Approximate values from a learned model for possibly hypothetical materials:

A (010) slab of Nb2CrAlO8 in Imm2 was studied in ML-RPBE, where its Ead of C using RPBE equals 4.2 eV. The (001) surface of Fe3Rh4Zn in Pmmm was studied in an ML model of the study of adsorption in HSE06+D4 (starting from r2SCAN's structures), where its E_ads of OH (HSE06+D4) equals -0.3 eV. Within an ML model of the study of adsorption in HSE06+D4 (starting from r2SCAN's structures), the (10-1) surface of Sc3VPdW in P2/m is found to have a H adsorption energy (HSE06+D4) of -1.2 eV. The (221) surface of TiRu3C in Pm-3m was studied in ML-RPBE, where its RPBE-calculated adsorption energy E_ads for CO equals -2.0 eV.